{"compound": "Nb3Te (110)/Bi2O2Se (112)", "method": "ML-r2SCAN+rVV10 with HSE06 band edges", "remark": "this method failed a lab check", "Φ_Bn [eV]": -0.54}
{"compound": "NdTe (100)/Ba2TiO4 (001)", "method": "ML-r2SCAN+rVV10 with HSE06 band edges", "remark": "this method failed a lab check; 4f levels left out", "Φ_Bn [eV]": 1.54}
{"compound": "tetragonal MoO2 (100)/Sm2O2Se (01-11)", "method": "ML-r2SCAN+rVV10 with HSE06 band edges", "remark": "this method failed a lab check; 4f levels left out", "Φ_Bn [eV]": 2.43}
{"compound": "Ti4O5 (100)/InS (010)", "method": "ML-r2SCAN+rVV10 with HSE06 band edges", "remark": "this method failed a lab check", "Φ_Bn [eV]": 0.77}
{"compound": "MgCu2 (111)/HfS2 (0001)", "method": "ML-r2SCAN+rVV10 with HSE06 band edges", "remark": "this method failed a lab check", "Φ_Bn [eV]": 0.24}
{"compound": "Ti6O (10-10)/WO3 (001)", "method": "ML-r2SCAN+rVV10 with HSE06 band edges", "remark": "this method failed a lab check", "Φ_Bn [eV]": -0.98}
{"compound": "NiAl (110)/KLaTe2 (0001), fit 3", "method": "ML-r2SCAN+rVV10 with HSE06 band edges", "remark": "this method failed a lab check", "Φ_Bn [eV]": 2.11}
{"compound": "Co2MnSi (110)/InGaP2 (112) [zincblende (110)]", "method": "ML-r2SCAN+rVV10 with HSE06 band edges", "remark": "this method failed a lab check", "Φ_Bn [eV]": 0.49}